tetragonal SrCa2Co4Bi2 (I-4m2, tetragonal) was studied in ML-r2SCAN+rVV10, where its elastic tensor component C13 equals 32 GPa. Within ML-DFT (r2SCAN), Hf2SnGe3 (Amm2) is found to have an elastic tensor component C13 of 71 GPa.